Estimated by a model fitted to DFT

the Nb (110)/NiSi (210) (MnP type) interface was studied in surrogate r2SCAN+rVV10 (remark: this method has passed no lab check, and failed one on pairs that react), where its ideal work of separation (W_sep) equals 3.71 J m-2.

Within surrogate r2SCAN+rVV10, Ima2 Sr2In2O5(100) on P4/nmm BaHfN2(001) is found to have a separation work of 1.89 J m-2.

Ca₃VN₃ (100) (Cmcm) grown on RbAlF₄ (001) (P4/mbm) was studied in surrogate r2SCAN+rVV10, where its separation work equals 0.4 J m-2.

SrMg (110) (Pm3̄m) grown on Sc₂S₃ (001) (Fddd) was studied in surrogate r2SCAN+rVV10 (remark: this method failed a lab check: work of separation), where its separation work equals 1.22 J m-2.